Machine-learning estimates.

Within ML-r²SCAN+rVV10, CaMnSiS₄(0 1 0) surface (P2₁/m) is found to have an estimated surface bandgap Eg of 2.27 eV.

MnPd₄Sr (Cmmm) was studied in ML-r2SCAN meta-GGA, where its estimated Eg (with SOC) equals 0.00 eV.

Within ML-r2SCAN meta-GGA, Sn₄In₇Ba₃ (C2/m) is found to have a perceptual lightness L* of 83.1.

Within ML-r2SCAN meta-GGA, Mn₆Mo₆C (Fd-3m) is found to have a net magnetization of 0.139 T.

Within ML-r²SCAN+U shifted to the HSE06 gap, NiMgSi₂O₆ (C2/c) is found to have a double refraction for 589 nm light of 0.0241.

SnAgLuTeSe₃ (P2₁) was studied in ML-r2SCAN meta-GGA, where its sub-bandgap reflectance equals 0.243.

Sc₂Rb₂KAs₃O₁₂ (P2₁/c) was studied in ML-HSE06 hybrid DFT, where its estimated Eg (with SOC) equals 6.01 eV.

PaBiS₄ (C2/m) was studied in ML-r²SCAN with spin–orbit coupling, where its bandgap (r2SCAN, SOC included) equals 1.41 eV.

Within ML-HSE06 hybrid DFT, Ga₂Nb₃YGeO₁₄ (P1) is found to have an estimated smallest direct gap including spin–orbit coupling (SOC) of 4.70 eV.

Co₆Zn₂Al₄Ti₃MgY₁₆ (R-3m) was studied in ML-r2SCAN meta-GGA, where its interband ε2 at 1.25 eV equals 26.7.

CrCoLiSe₃ (P2₁/m) was studied in ML-r²SCAN+rVV10, where its elastic stiffness C44 equals 24.7 GPa.

Ta₃Ti₅Sr₃LiO₂₁ (Cmc2₁) was studied in ML-r2SCAN meta-GGA, where its elastic modulus equals 210 GPa.

Ag₂Cd₆Ba₃Te₉S₆ (P1) was studied in ML-HSE06 hybrid DFT, where its estimated smallest direct band-gap energy Eg,dir equals 1.32 eV.

Na₂Te₂O₅ (C2/c) (absolute temperature 300 K) was studied in ML-r²SCAN+U, where its lattice thermal diffusivity equals 0.74 mm²/s.

Cu(001) bonded to TiAl-terminated antiperovskite-type Ti₃AlN(001) was studied in ML-r²SCAN+rVV10 (remark: this method failed a lab check), where its adhesion energy Wad (capped at twice the metal's surface energy) equals 3.28 J m-2.

a Mg(0001)/CaCl₂(010) Schottky contact was studied in ML-r²SCAN+rVV10 with HSE06 band edges (remark: this method failed a lab check), where its hole barrier height equals 4.73 eV.